The following values are all machine-learning estimates of the named functional's results, rather than calculations or measurements. Some random noise has been added.

The pairing energy (neutral pair from neutral constituents, energy released on pairing) that ML-predicted HSE assigns to Co in an interstitial position paired with W in an interstitial position (Co_i–W_i) in CuAu-I ordered InGaAs2 (compositionally ordered alloy) is 1.3 eV.
In the ML-predicted HSE description of a vacancy of La next to Na on La's site in hexagonal La2O3 (P-3m1), the binding energy (positive if they attract) (between neutral defects) is -0.90 eV.
For a defect pair of interstitial platinum and chlorine substituting for oxygen (Pt_{i}–Cl_{O}) in ZnO, the ML-predicted HSE complex binding energy (neutral pair from neutral constituents, positive = bound) is -0.1 eV.
Next is the Sr-Al pair (Sr_Zr–Al_i) in ordered Hf0.5Zr0.5O2 (Pc, alloy with ordered site occupancy), where ML-predicted HSE puts the pairing energy (neutral pair from neutral constituents, positive = bound) at about 6.3 eV.
The ML-predicted HSE binding energy (positive if they attract) (between neutral defects) for Se on O's site next to Ti on Al's site in α-Al2O3 (R-3c) is 0.1 eV.
The table lists the ML-predicted HSE binding energy (separated minus paired, all defects neutral) for an added C atom on top of the layer adjacent to an added Zn atom on top of the layer in monolayer MoSe2 as 2.1 eV.
The ML-predicted HSE data give the binding energy (positive if they attract) (between neutral defects) for a complex of a substitutional Hf impurity at the In site and a substitutional Zr impurity at the In site in ZB InP as about 0.5 eV.
Turning to a defect pair of selenium on the oxygen site and bromine on the oxygen site in θ-Al2O3 (C2/m, No. 12), the ML-predicted HSE binding energy for neutral pair from neutral constituents (positive means attraction) amounts to -1.6 eV.
For a Bi substitutional on O next to an interstitial B atom in monoclinic gallia, the pair binding energy for neutral defects (positive means attraction) expected from ML-predicted HSE is 0.0 eV.
The E_b (positive if bound) for neutral defects for the Ni–Li complex (Niᵢ–Liᵢ) in 2H-tungsten disulfide (P6₃/mmc, hexagonal), according to ML-predicted HSE, is 0.3 eV.
Using ML-predicted HSE, we find that the association energy (energy cost of separating the pair) for neutral pair from neutral constituents for an arsenic–iron defect pair (As_Mo–Fe_i) in 2H-MoS2 is 2.1 eV.
What does ML-predicted HSE give for the binding energy of the complex (neutral pair from neutral constituents, positive if bound) of an antimony–aluminum defect pair (Sb_O–Al_i) in bixbyite indium oxide (Ia-3)? 0.87 eV.
Question: For F on Se's site next to interstitial Ni in zinc-blende ZnSe (F-43m), what is the E_bind (neutral defects, isolated defects minus complex) in ML-predicted HSE? Answer: 1.2 eV.
For a pair made of substitutional silicon on the oxygen site and aluminum in an interstitial position ($\mathrm{Si_{O}}$–$\mathrm{Al_{i}}$) in cuprous oxide (No. 224), the binding energy E$_{b}$ (neutral defects, positive = bound) at the ML-predicted HSE level of theory is 1.7 eV.
Q: What is the ML-predicted HSE complex binding energy (neutral pair from neutral constituents, positive if bound) for the complex formed by an interstitial tantalum atom and a substitutional tin impurity at the silicon site in zirconium(IV) silicate (ZrSiO4) (No. 141)? A: 1.9 eV.
The binding energy (positive if they attract) (between neutral defects) that ML-predicted HSE assigns to the (N<sub>i</sub> + Pt<sub>i</sub>) complex in cubic indium sesquioxide is 3.0 eV.
The E_bind (neutral defects, energy cost of separating the pair) that ML-predicted HSE assigns to the iron–cobalt complex (Fe_i–Co_Ga) in monoclinic gallium oxide is 0.9 eV.
As for interstitial Ag next to interstitial vanadium in alpha-quartz GeO2 (P3121), the binding energy (positive if they attract) (between neutral defects) with ML-predicted HSE comes out at about -0.1 eV.
